crystal	space group	theory	reflectance at the local minimum of the reflection spectrum [%]
Ga$_3$Pt$_4$	Immm	ML-r2SCAN meta-GGA	48.3
Ga$_4$Pt$_2$Ba$_3$	P6$_3$/m	ML-r2SCAN meta-GGA	37.0
Pd$_{13}$Mo$_2$Ag$_9$Cu$_6$Mg$_3$	I2$_1$2$_1$2$_1$	ML-r2SCAN meta-GGA	58.5
Nd$_4$BaTe$_6$	Cmcm	ML-r2SCAN meta-GGA	18.5
AlV5Ga3Ni2Ge	I4mm	ML-r2SCAN meta-GGA	50.1
Hf4GeSiC2	I4/mmm	ML-r2SCAN meta-GGA	44.7
W$_4$Ga$_3$Sr$_2$Ge	P-4m2	ML-r2SCAN meta-GGA	47.5
Sn$_2$YLa	Amm2	ML-r2SCAN meta-GGA	41.9
SrLaAu2Ge2	Immm	ML-r2SCAN meta-GGA	32.1
Al$_7$Au$_2$Mg$_3$	R-3m	ML-r2SCAN meta-GGA	72.7
TmMn2SnPtRh2	I4/mmm	ML-r2SCAN meta-GGA	44.8
Sn$_2$InZnMgY	Cmcm	ML-r2SCAN meta-GGA	64.3
CuP$_3$	Pmm2	ML-r2SCAN meta-GGA	37.7
Y3Zr2PI3Br6	Amm2	ML-r2SCAN+rVV10	19.1
Ni$_{25}$CuCo$_2$Pr$_4$Ge	Cmcm	ML-r2SCAN meta-GGA	57.1
BiZrS2	C2/c	ML-r2SCAN meta-GGA	31.5
In$_8$Zn$_3$Ba$_2$Cl$_3$	Immm	ML-r2SCAN meta-GGA	56.4
W2FeAuN	P4/mmm	ML-r2SCAN meta-GGA	50.1
orthorhombic BaCaIr2O2	No. 57	ML-r2SCAN meta-GGA	34.7
FeLa$_2$P$_2$	P6$_3$/mmc	ML-r2SCAN meta-GGA	33.3
ZnPtNiTa	F-43m	ML-r2SCAN meta-GGA	41.9
Y3Ta2VC6	C2/m	ML-r2SCAN meta-GGA	35.8
In$_3$Tl$_3$Au$_2$Ni	P-62m	ML-r2SCAN meta-GGA	67.7
Mn9Ga2Fe3Sn6Pd40	P-3m1	ML-r2SCAN meta-GGA	55.2